crystal	symmetry	theory	remark	result
Zr2AgLi	No. 63	ML-r2SCAN, quasi-harmonic to first order	-	r²SCAN orientation-averaged coefficient of linear thermal expansion at room temperature 12.5 ×10⁻⁶ K⁻¹
Sr0.5Pb0.5SnO3/Sr0.5Ca0.5ZrO3 heterojunction on KTaO3(001)	-	an ML model of a dielectric-dependent hybrid+SOC	this method failed a lab check	CBO (Sr0.5Ca0.5ZrO3 − Sr0.5Pb0.5SnO3) 1.64 eV
(100)-oriented CuIr2Sr3 surface	No. 62	ML-r²SCAN	-	work function φ 2.55 eV
Y3BO3N2	No. 187	ML-HSE	without LO-TO splitting	maximum zone-center phonon frequency (no LO-TO splitting) 1450 cm⁻¹
Mo2S3/c-BN (001) contact	-	ML-r2SCAN with HSE06 band edges	this method failed a lab check	electron barrier height 3.53 eV
GaPdMg2	No. 11	ML-HSE	-	estimated band gap 0.00 eV
amorphous Fe79Ti21 oxide	-	ML-r2SCAN+rVV10	a learned potential made the glass	modulus of elasticity 107 GPa
a-YSiLaOx (Y:Si:La = 46:33:21)	-	ML-r²SCAN	a learned potential made the glass	estimated band gap (tail states included) 4.42 eV
Fe8Mg4Cr	No. 18	ML-r²SCAN	-	estimated band gap 0.00 eV
a-HfYSrZrOx (Hf:Y:Sr:Zr = 59:17:14:10)	-	ML-r2SCAN+rVV10	a learned potential made the glass	E_form -3.72 eV/atom
KS2F9	No. 2	ML-r2SCAN+rVV10	-	modulus of rigidity (G) 6.6 GPa
Ir (111)/single-layer HfSe2	-	ML-r2SCAN+rVV10 with HSE06 band edges	this method failed a lab check	electron barrier height 0.43 eV